Compound	Space group	Theory	Bare plasma frequency ωpl [eV]
HfAl2V7In2C4	Pm	ML-r²SCAN	2.55
orthorhombic ScAsS	Cmcm, orthorhombic	ML-r²SCAN+rVV10	4.53
V5Al2Rh	I4/mmm	ML-r²SCAN	3.08
orthorhombic Y3Ba4	Cmce, orthorhombic	ML-r²SCAN	1.40
Y4HfCo5	P4/mmm	ML-r²SCAN	3.32
SrPtZn2	Cmcm	ML-r²SCAN	4.53
orthorhombic Cu8Ga5YCa2	Pnma, orthorhombic	ML-r²SCAN	3.73
Ba2LaO4	I4/mmm	ML-r²SCAN	1.69